Values estimated by a neural network (not simulated directly)

At the ML-r2SCAN+rVV10 level, K(110)/VSi-ended V3Si(001) shows an interfacial distance of 2.74 Å.
At the ML-r2SCAN+rVV10 level, CuPd(110)/YSi(010) shows an interfacial distance of 2.16 Å.
At the ML-r2SCAN+rVV10 level, Cu3Au(111) on ThO2(110) (fluorite structure) shows an interfacial distance of 2.51 Å.
At the ML-r2SCAN+rVV10 level, Sb(0001) on Sr-ended SrMoO3(001) (cubic perovskite structure) shows an interfacial distance of 3.22 Å.
At the ML-r2SCAN+rVV10 level, TiN(001)/SrMoO4(112) shows an interfacial distance of 1.77 Å.
At the ML-r2SCAN+rVV10 level, Au(111)/ZnGa2O4(001) shows an interfacial distance of 2.08 Å.
According to ML-r2SCAN+rVV10, Li(110)/Ca-ended CaZrO3(010) has an interfacial distance of 2.29 Å.
At the ML-r2SCAN+rVV10 level, RuAl(110)/BaO(001) shows an interfacial distance of 2.43 Å.
According to ML-r2SCAN+rVV10, Re(0001)/Ti2N(110) has an interfacial distance of 1.80 Å.
According to ML-r2SCAN+rVV10, Pd(111)/NbSi2(0001) has an interfacial distance of 2.05 Å.
At the ML-r2SCAN+rVV10 level, Cu3Au(111)/MoO2(010) shows an interfacial distance of 1.83 Å.
According to ML-r2SCAN+rVV10, Pt(111)/CaF2(110) has an interfacial distance of 2.59 Å.
According to ML-r2SCAN+rVV10, TiAl(101) on Hf-ended HfB2(0001) (aluminium diboride structure) has an interfacial distance of 2.57 Å.
At the ML-r2SCAN+rVV10 level, W(110) on SrO-ended SrTiO3(001) (cubic perovskite structure) shows an interfacial distance of 2.35 Å.
According to ML-r2SCAN+rVV10, Pt(111)/YAlO3(100) has an interfacial distance of 2.05 Å.
At the ML-r2SCAN+rVV10 level, Pt(001) on La-ended La2SiO5(010) (X1 oxyorthosilicate structure) shows an interfacial distance of 2.04 Å.
At the ML-r2SCAN+rVV10 level, Ni(001)/Nb2O5(111) shows an interfacial distance of 1.46 Å.
According to ML-r2SCAN+rVV10, Rh(001)/ε-TaN-type TaN(10−11) has an interfacial distance of 1.46 Å.
According to ML-r2SCAN+rVV10, Na(110)/TiO2-ended BaTiO3(001) has an interfacial distance of 1.71 Å.
According to ML-r2SCAN+rVV10, K(110)/Co-ended CoSi(111) has an interfacial distance of 1.88 Å.
At the ML-r2SCAN+rVV10 level, Pt(111)/Ti-ended Ti2SC(0001) shows an interfacial distance of 2.21 Å.
At the ML-r2SCAN+rVV10 level, Re(0001)/ZrC(110) shows an interfacial distance of 1.60 Å.
At the ML-r2SCAN+rVV10 level, CuAu(101)/Li2O(110) shows an interfacial distance of 2.24 Å.
According to ML-r2SCAN+rVV10, CuPd(110) on CdF2(111) (fluorite structure) has an interfacial distance of 2.10 Å.